Machine-learning estimates for materials that may not exist (not first-principles results):

Task: estimate the ML-r2SCAN+rVV10 result for tetragonal LiGaS<sub>2</sub> [I-42d].
Answer: electron effective mass m<sub>e</sub>* along the c direction 0.44 m0

Q: What does ML-r²SCAN give for monoclinic BaZnS<sub>2</sub>O<sub>4</sub> [C2/c]?
A: The electron effective mass m<sub>e</sub>* along the c direction is 1.34 m0.

Task: estimate the ML-r²SCAN result for hexagonal Ca<sub>10</sub>V<sub>3</sub>O<sub>12</sub>(PO<sub>4</sub>)<sub>3</sub>F<sub>2</sub> [P-6].
Answer: electron effective mass m<sub>e</sub>* along the c direction 10.1 m0

Task: estimate the ML-r²SCAN result for trigonal Rb<sub>2</sub>V<sub>2</sub>Zn<sub>2</sub>Ga<sub>2</sub>O<sub>11</sub> [P3].
Answer: electron effective mass m<sub>e</sub>* along the c direction 12.0 m0

Task: estimate the ML-r2SCAN+rVV10 result for tetragonal RbEuSb [P4/nmm].
Answer: electron effective mass m<sub>e</sub>* along the c direction 0.69 m0

Task: estimate the ML-r2SCAN+rVV10 result for LiGeSe2 [P-1].
Answer: electron effective mass m<sub>e</sub>* along the c direction 0.40 m0

Task: estimate the ML-r2SCAN+rVV10 result for trigonal Sr<sub>3</sub>Zn(OH)<sub>6</sub>Br<sub>2</sub> [P-3m1].
Answer: electron effective mass m<sub>e</sub>* along the c direction 0.46 m0

Q: What does ML-r²SCAN give for Li4Sc3AlS8 [R-3m]?
A: The electron effective mass m<sub>e</sub>* along the c direction is 0.91 m0.

Task: estimate the ML-r²SCAN result for MgAl2SnN4 [I-42m].
Answer: electron effective mass m<sub>e</sub>* along the c direction 0.30 m0

Task: estimate the ML-r²SCAN result for monoclinic Y<sub>3</sub>W(PO<sub>4</sub>)<sub>4</sub> [P2<sub>1</sub>].
Answer: electron effective mass m<sub>e</sub>* along the c direction 2.69 m0

Q: What does ML-r²SCAN give for tetragonal K<sub>2</sub>ZnCl<sub>2</sub>F<sub>2</sub> [I4/mmm]?
A: The electron effective mass m<sub>e</sub>* along the c direction is 0.50 m0.

Task: estimate the ML-r²SCAN result for CdPtTeO6 [P312].
Answer: electron effective mass m<sub>e</sub>* along the c direction 0.47 m0

Q: What does ML-r²SCAN give for monoclinic Ag<sub>2</sub>ZnZr<sub>2</sub>F<sub>14</sub> [C2/m]?
A: The electron effective mass m<sub>e</sub>* along the c direction is 1.72 m0.

Q: What does ML-r²SCAN give for tetragonal InFeO<sub>2</sub>F [P4mm]?
A: The electron effective mass m<sub>e</sub>* along the c direction is 0.37 m0.

Task: estimate the ML-r2SCAN+rVV10 result for monoclinic PbSn<sub>2</sub>Cl<sub>6</sub> [P2<sub>1</sub>/c].
Answer: electron effective mass m<sub>e</sub>* along the c direction 1.18 m0

Task: estimate the ML-r2SCAN+rVV10 result for orthorhombic Cs<sub>3</sub>K<sub>3</sub>Ce<sub>4</sub>Tl<sub>2</sub>Se<sub>12</sub> [Pnma].
Answer: electron effective mass m<sub>e</sub>* along the c direction 39 m0